Calculated results with some random noise added

| Formula | Symmetry | Case | Functional | Remark | Result |
|---|---|---|---|---|---|
| monoclinic HfO2 | P21/c | Mg on Hf's site next to Mg on Hf's site | approximate HSE06 | the host may rearrange around Mg_Hf–Mg_Hf(0) | binding energy of the neutral pair 0.46 eV |
| β-Si3N4 | - | B on Si's site next to Hf on Si's site | approximate HSE06 | some electrons of B_Si–Hf_Si(-2) may be the host's own | fixed-charge binding energy (q = -2) 0.49 eV |
| cubic BN | - | vacant nitrogen site beside oxygen substituting for nitrogen | approximate HSE06 | O_N–v_N can rearrange into a lower defect; v_N can rearrange into a lower defect | defect-pair binding energy for O_N(+1) + v_N(-1) → O_N–v_N(0) 2.83 eV |
| alpha-quartz GeO2 | - | nearest-neighbor pair of a hydrogen atom at an interstitial site and hafnium in place of one germanium atom | approximate HSE06 | the host may rearrange around Hf_Ge–H_i(-1) | +1/-1 ionization level above the VBM 3.82 eV |
| wurtzite ZnO | P63mc | In at a Zn site next to substitutional S on the O sublattice | approximate HSE06 | - | binding energy when E_F lies at mid-gap -0.28 eV |
| ZrO2 | P21/c | manganese migration by the interstitial mechanism, monoclinic, charge +3, unpaired electrons: 4 | approximate r2SCAN | - | migration barrier (along [1 0 1]) 2.95 eV |
| LaAlO3 | R-3c | S in interstitial configuration, q = -2, rhombohedral | approximate r2SCAN | - | migration barrier (in all three dimensions) 2.28 eV |
| Y2O3 | - | interstitially diffusing K carrying total charge +1, bixbyite | approximate r2SCAN | - | migration barrier (in all three dimensions) 1.67 eV |
| wurtzite AlN | - | interstitial H atom next to the Y_Al substitutional defect | approximate HSE06 | - | binding energy with the Fermi level at the valence band's top 0.83 eV |
| diamond (C) | - | one Be atom in place of a host C atom as a nearest neighbour of the V_C defect | approximate HSE06 | - | pair binding energy (Be_C(-2) + v_C(0) → Be_C–v_C(-2)) 3.8 eV |
| tetragonal SrTiO3 | - | interstitial Mg atoms [+2] | approximate r2SCAN | - | migration barrier (in all three dimensions) 0.8 eV |
| zircon, ZrSiO4 | - | F replacing an O atom next to Y in place of one Zr atom | approximate HSE06 | - | binding energy for F_O(+1) + Y_Zr(-1) → F_O–Y_Zr(0) 0.58 eV |
| InGaZnO4 | P2/m | lithium atom occupying a zinc site beside lithium at a zinc site, an ordered alloy | approximate HSE06 | the host may rearrange around Li_Zn–Li_Zn(0) | transition level above valence band (0/-1) 0.38 eV |
| rock-salt MgO | - | single Al atom replacing Mg paired with one H atom in an interstitial position at nearest-neighbour distance | approximate HSE06 | - | binding energy (positive if they attract) (Al_Mg(+1) + H_i(-1) → Al_Mg–H_i(0)) 0.53 eV |
| diamond cubic Si | - | silicon vacancy | approximate HSE06 | - | location of ε(+2/+1) above the valence band edge 0.47 eV |
| Hf0.5Zr0.5O2 in hafnia's polar orthorhombic form, with Hf and Zr in alternate (001) planes | - | Si_Hf-W_Hf complex | approximate HSE06 | some electrons of Si_Hf–W_Hf(-6) may be the host's own; Si_Hf–W_Hf(-6) may not be converged; the host may rearrange around Si_Hf–W_Hf(-6); some electrons of Si_Hf(-2) may be the host's own; some electrons of W_Hf(-4) may be the host's own | binding energy (positive if they attract) (Si_Hf(-2) + W_Hf(-4) → Si_Hf–W_Hf(-6)) -0.61 eV |
| α-quartz SiO2 | - | single N atom replacing O adjacent to Ge at a site normally held by Si | approximate HSE06 | - | ε(+2/+1) above the valence band maximum 0.05 eV |
| cuprite Cu2O | - | vacant O site beside an O vacancy | approximate HSE06 | - | fixed-charge binding energy (q = 0) -0.35 eV |
| NiSi2 | - | Re_Ni + V_Ni complex, fluorite-type | approximate r2SCAN | The final single points moved r2SCAN's barrier by +0.30 eV, so it depends on the k-points, or on which electronic state a run finds; In r2SCAN the search met a form with two or more host atoms on other elements' sites, 2.6 eV under the path's top; The r2SCAN search in 96 sites also met a path whose top is at only about 2.8 eV | activation energy for migration (in all three dimensions) 4.62 eV |
| Ge | - | Ta_i^+1, diamond-cubic, unpaired electrons: 2 | approximate HSE06 | - | migration barrier (in all three dimensions) 1.26 eV |
| zinc-blende AlAs | - | complex of substitutional silicon on the aluminum sublattice and a silicon atom occupying an aluminum site | approximate HSE06 | - | energy lowering upon pairing, Si_Al(+1) + Si_Al(+1) + 2 e⁻ → Si_Al–Si_Al(0) 0.49 eV |
| 4H-SiC | - | Be on Si's site next to Mg on Si's site | approximate HSE06 | - | pair binding energy for a Fermi level at mid-gap -0.82 eV |
| ZnSe | F-43m | Cl_Se-V_Se pair in charge state +3, zinc-blende | approximate r2SCAN | The guest and the vacancy have formal charges of one sign, so they may repel, and be kept together only by the definition | migration barrier (in all three dimensions) 1.39 eV |
| zincblende boron arsenide | - | interstitial vanadium diffusion, q=+1, unpaired electrons: 2 | approximate r2SCAN meta-GGA | - | barrier to long-range migration in three dimensions 2.45 eV |